| compound | method | remark | conduction band offset E_c(GaAs) − E_c(GaAs₀.₅Sb₀.₅) [eV] |
|---|---|---|---|
| GaAs0.5Sb0.5/GaAs on GaAs(001) | ML-HSE06+SOC | this method failed a lab check | -0.19 |